Approximate values from a learned model for possibly hypothetical materials (not calculations)

With ML-r2SCAN+rVV10, we obtain for the (001) surface of LaIr2As2 (P4/nmm) a surface energy σ of 1.4 J/m^2.
With ML-r2SCAN meta-GGA, we obtain for the (101) surface of CsCuHfSe3 (Pnma) a surface energy σ of 0.3 J/m^2.
Calculations on an orthorhombic ZnBeS<sub>2</sub>(110) slab (Pmn2<sub>1</sub>) with ML-r2SCAN+rVV10 yield a surface energy σ of 0.7 J/m^2.
With ML-r2SCAN meta-GGA, we obtain for a hexagonal Ba<sub>7</sub>Ta<sub>6</sub>O<sub>21</sub>(10-10) slab (P6<sub>3</sub>mc) a surface energy σ of 1.0 J/m^2.